Properties predicted by machine learning for possibly hypothetical materials (not first-principles results)

TiNa₈O₆ (space group I-4, #82) / ML-r2SCAN / hole effective mass: 17.9 m_e
C₂H₂F₃ClO (space group P2₁2₁2₁, #19) / ML-r2SCAN+rVV10 / hole effective mass: 13.5 m_e
HgErRbCl₆ (space group P312, #149) / ML-r2SCAN+rVV10 / hole effective mass: 9.1 m_e
MgCa₃I₂Cl₆ (space group P1, #1) / ML-r2SCAN+rVV10 / hole effective mass: 3.13 m_e
Mn₂Ca₃Ge₃O₁₂ garnet (space group I4₁/a, #88) / ML-r2SCAN+U / hole effective mass: 16.9 m_e
ScF3 (space group C222) / ML-r2SCAN+U / hole effective mass: 7.0 m_e
O₂GaCl₂F₆ (space group P-1, #2) / ML-r2SCAN+rVV10 / hole effective mass: 12.7 m_e
TiGaLaSrO₆ (space group R3, #146) / ML-r2SCAN / hole effective mass: 2.22 m_e